Estimates for ideal, clean interfaces

With estimated r²SCAN+rVV10, we obtain for ScB2 (0001) (P6/mmm) covered by LaMg3 (100) (Fm-3m) a work of separation of 4 J m-2.
With estimated r²SCAN+rVV10, we obtain for the CuAu (101)/Sr-terminated SrSnO3 (010) interface (remark: this method failed a lab check: a work of adhesion's change between two substrates) a work of separation of 0.8 J m-2.